Predictions of a model fitted to DFT for materials that may not exist.

ML-r²SCAN+U shifted to the HSE06 gap run on Li₄MnPdO₆ (C2) finished: ideal solar cell efficiency for a 0.5 μm thick absorber with direct absorption only = 1 %
ML-r²SCAN+rVV10 shifted to the HSE06 gap run on C₆H₄SBr₂ (P2₁/c) finished: ideal solar cell efficiency for a 0.5 μm thick absorber with direct absorption only = 1 %
ML-r²SCAN shifted to the HSE06 gap run on Na₂BeGeSe₄ (I-4) finished: ideal solar cell efficiency for a 0.5 μm thick absorber with direct absorption only = 4 %
ML-r²SCAN shifted to the HSE06 gap run on VMoO5(OH) (P-1) finished: ideal solar cell efficiency for a 0.5 μm thick absorber with direct absorption only = 1 %
ML-r²SCAN+rVV10 shifted to the HSE06 gap run on K₂TeO₄ (C2/m) finished: ideal solar cell efficiency for a 0.5 μm thick absorber with direct absorption only = 0 %
ML-r²SCAN shifted to the HSE06 gap run on Cs₃NaGeSe₂O₁₀ (P-1) finished: ideal solar cell efficiency for a 0.5 μm thick absorber with direct absorption only = 0 %
ML-r²SCAN shifted to the HSE06 gap run on AlCrS₃ (C2/c) finished: ideal solar cell efficiency for a 0.5 μm thick absorber with direct absorption only = 14 %
ML-r²SCAN+rVV10 shifted to the HSE06 gap run on Cs₄KNiO₂S (P4/mmm) finished: ideal solar cell efficiency for a 0.5 μm thick absorber with direct absorption only = 7 %
ML-r²SCAN+rVV10 shifted to the HSE06 gap run on DySi₃O (P2₁/m) finished: ideal solar cell efficiency for a 0.5 μm thick absorber with direct absorption only = 15 %
ML-r²SCAN shifted to the HSE06 gap run on CsMnAs₃Se₆ (P31c) finished: ideal solar cell efficiency for a 0.5 μm thick absorber with direct absorption only = 16 %
ML-r²SCAN+U+rVV10 shifted to the HSE06 gap run on Cs3ZnMn2Cl9 (R3m) finished: ideal solar cell efficiency for a 0.5 μm thick absorber with direct absorption only = 0 %
ML-r²SCAN+rVV10 shifted to the HSE06 gap run on C₈H₆N₄O₈ (Cmcm) finished: ideal solar cell efficiency for a 0.5 μm thick absorber with direct absorption only = 0 %
ML-r²SCAN+rVV10 shifted to the HSE06 gap run on Rb₂CaUSe₄ (P2/m) finished: ideal solar cell efficiency for a 0.5 μm thick absorber with direct absorption only = 7 %
ML-r²SCAN+U shifted to the HSE06 gap run on Ba2SrCo2O6 (R-3m) finished: ideal solar cell efficiency for a 0.5 μm thick absorber with direct absorption only = 1 %
ML-r²SCAN+rVV10 shifted to the HSE06 gap run on ordered K₁.₅Li₀.₅ZrTe₃ (C2/m) finished: ideal solar cell efficiency for a 0.5 μm thick absorber with direct absorption only = 21 %
ML-r²SCAN+U shifted to the HSE06 gap run on Zn₂CoO₄ (Fd-3m) finished: ideal solar cell efficiency for a 0.5 μm thick absorber with direct absorption only = 11 %
ML-r²SCAN+rVV10 shifted to the HSE06 gap run on Ba2InUS5 (Cmc21) finished: ideal solar cell efficiency for a 0.5 μm thick absorber with direct absorption only = 26 %
ML-r²SCAN shifted to the HSE06 gap run on K₃NaPbO₄ (P2₁/c) finished: ideal solar cell efficiency for a 0.5 μm thick absorber with direct absorption only = 3 %
ML-r²SCAN+U shifted to the HSE06 gap run on BiCoO3 (R-3c) finished: ideal solar cell efficiency for a 0.5 μm thick absorber with direct absorption only = 14 %
ML-r²SCAN shifted to the HSE06 gap run on LiTl₃(SeO₄)₂ (P-1) finished: ideal solar cell efficiency for a 0.5 μm thick absorber with direct absorption only = 0 %
ML-r²SCAN+rVV10 shifted to the HSE06 gap run on CsAlW₂O₈ (P-3m1) finished: ideal solar cell efficiency for a 0.5 μm thick absorber with direct absorption only = 0 %
ML-r²SCAN shifted to the HSE06 gap run on Cs₂YbNF₉ (R-3m) finished: ideal solar cell efficiency for a 0.5 μm thick absorber with direct absorption only = 4 %
ML-r²SCAN shifted to the HSE06 gap run on KNdO2 (R-3m) finished: ideal solar cell efficiency for a 0.5 μm thick absorber with direct absorption only = 0 %
ML-r²SCAN shifted to the HSE06 gap run on RbLiCaHfO₄ (P1) finished: ideal solar cell efficiency for a 0.5 μm thick absorber with direct absorption only = 0 %